Zn(0001)/1L Bi2Se3
functional: ML-r2SCAN+rVV10 with HSE06 band edges
remark: this method failed a lab check
electron barrier: -0.78 eV